zinc metasilicate (100) covered by zinc telluride (110) by ML-r²SCAN+rVV10 (remark: this method failed a lab check) -> interfacial work of separation 0.67 J m⁻²
amorphous Ge25Sr18Se40Te17 by ML-r²SCAN+rVV10 (remark: a learned potential made the glass) -> formation energy E_f -0.55 eV atom⁻¹